Within ML-r2SCAN+rVV10, the (001) surface of orthorhombic CrBi2Se4Br [P2_12_12_1] is found to have a γ_surf of 0.28 J/m^2.

Within ML-r2SCAN with HSE06 band edges, a Mg-for-Lu substitution in monoclinic NbLuO4 [P2/c] (remark: further charges may be stable) is found to have an acceptor ionization energy (-/0) of 0.80 eV.